Estimates for ideal, clean interfaces

According to ML-predicted r²SCAN+rVV10, Pm-3n Nb3Sn(100) on Im-3m Ta(110) has a work of separation of 4.17 J/m².
At the ML-predicted r²SCAN+rVV10 level, LaRu2(110) deposited on CoPt(101) shows a work of separation of 3.66 J/m².